Estimates, from a fitted model

For each compound: ML-estimated bandgap [eV]; ML-estimated mean atomic volume [Å³]
cobalt dysprosium titanium oxide Co0.85Dy0.15TiO3: 1.90, 10.3
CaGeSe3: 2.04, 26
RbMnAsS3: 2.13, 27
barium aluminum sulfide BaAl2S4: 5.01, 25
TaZn2BiO6: 2.90, 12.8
Cd2Os2O6.72Se0.28: 0.41, 12.2
Ge0.8Si0.2Te2: 0.47, 32
Li2Sc2Ti3O10: 3.71, 10.7